# ML estimates for materials that may not exist (not first-principles results)

We ran ML-r2SCAN on the (010) surface of barium pyrophosphate (Ba$_2$P$_2$O$_7$) (P$\bar{1}$) and found that its ionisation energy is 6.58 eV. We ran ML-r²SCAN+rVV10 on the (10$\bar{1}$) surface of cesium tetrafluoroberyllate (Cs$_2$BeF$_4$) (P2$_1$/m) and found that its ionisation energy is 6.83 eV. When the (010) PbMgSiO$_4$ surface (Pnma) is calculated with ML-r2SCAN, the ionisation energy is 5.73 eV. When the (0001) CaTiTeO$_6$ surface (P312) is calculated with ML-r2SCAN, the ionisation energy is 5.73 eV. We ran ML-r2SCAN on the (001) TlAcF$_4$ surface (P4/mmm) and found that its ionisation energy is 6.31 eV. We ran ML-r2SCAN on the (31$\bar{1}$) GeC$_2$N$_4$ surface (C2/m) and found that its ionisation energy is 6.51 eV. When the (10$\bar{1}$) Na$_3$ScAs$_2$Se$_6$ surface (C2/m) is calculated with ML-r²SCAN+rVV10, the ionisation energy is 5.00 eV. When the (110) surface of lithium indium telluride (LiInTe$_2$) (I$\bar{4}$2d) is calculated with ML-r²SCAN+rVV10, the ionisation energy is 5.80 eV. When the (301) TiMnV$_2$O$_4$ surface (Cm) is calculated with ML-r²SCAN+rVV10, the ionisation energy is 3.04 eV. We ran ML-r2SCAN on the (10$\bar{1}$0) ScGa$_3$S$_6$ surface (R3) and found that its ionisation energy is 6.56 eV. We ran ML-r2SCAN on the (100) surface of ZnCdSi2Sb4 (I-4) and found that its ionisation energy is 4.75 eV. We ran ML-r2SCAN on the (001) RbNaLaNbO$_5$ surface (P4/nmm) and found that its ionisation energy is 4.10 eV. When the (011) surface of Cu3(PO4)2 (P21/c) is calculated with ML-r2SCAN, the ionisation energy is 6.85 eV. We ran ML-r2SCAN on the (130) HgPt$_{35}$S$_{36}$ surface (Pmmm) and found that its ionisation energy is 5.60 eV. When the (100) RbCa$_4$LaSe$_6$ surface (I4$_1$/amd) is calculated with ML-r²SCAN+rVV10, the ionisation energy is 4.76 eV. When the (103) BaHgTe$_2$ surface (I$\bar{4}$2d) is calculated with ML-r²SCAN+rVV10, the ionisation energy is 4.86 eV. We ran ML-r2SCAN on the (103) SrAu$_2$Se$_2$ surface (I4$_1$/amd) and found that its ionisation energy is 5.18 eV. When the (100) surface of KCrV2O7 (P2/c) is calculated with ML-r²SCAN+U, the ionisation energy is 4.23 eV. We ran ML-r2SCAN on the (112) surface of InGaAs2 (P-4m2) and found that its ionisation energy is 5.11 eV. When the (100) surface of strontium selenide (SrSe) (Pnma) is calculated with ML-r2SCAN, the ionisation energy is 4.71 eV. We ran ML-r2SCAN on the (0001) Sr$_3$P$_4$Pb$_3$O$_{16}$ surface (P3) and found that its ionisation energy is 5.34 eV. We ran ML-r²SCAN+U on the (001) surface of calcium metaphosphate (CaP$_2$O$_6$) (C2/m) and found that its ionisation energy is 7.03 eV. We ran ML-r²SCAN+U on the (111) Pr$_2$NiGeO$_6$ surface (P2$_1$/c) (remark: 4f levels left out) and found that its ionisation energy is 6.12 eV. We ran ML-r2SCAN on the (10$\bar{1}$1) LiSr$_3$OsO$_6$ surface (R$\bar{3}$c) and found that its ionisation energy is 3.01 eV. When the (10$\bar{1}$0) Ca$_3$Al$_3$Ti$_2$SbO$_{14}$ surface (P321) is calculated with ML-r2SCAN, the ionisation energy is 6.97 eV. We ran ML-r2SCAN on the (010) BiP$_2$O$_6$F surface (P2$_1$/c) and found that its ionisation energy is 8.20 eV. We ran ML-r²SCAN+rVV10 on the (100) surface of CaCdP2O7 (P-1) and found that its ionisation energy is 7.50 eV. We ran ML-r2SCAN on the (001) surface of LiSr2ScSi2 (P-4m2) and found that its ionisation energy is 2.23 eV. When the (111) RbPd surface (Fm$\bar{3}$m) is calculated with ML-r²SCAN+rVV10, the ionisation energy is 1.93 eV. We ran ML-r2SCAN on the (10$\bar{2}$) Bi$_4$S$_5$F$_2$ surface (P2$_1$) and found that its ionisation energy is 5.64 eV. When the (110) surface of zinc tin antimonide (ZnSnSb$_2$) (I$\bar{4}$2d) is calculated with ML-r²SCAN+rVV10, the ionisation energy is 4.72 eV. When the (0001) Y$_2$SnTe$_4$ surface (R$\bar{3}$m) is calculated with ML-r²SCAN+rVV10, the ionisation energy is 5.80 eV.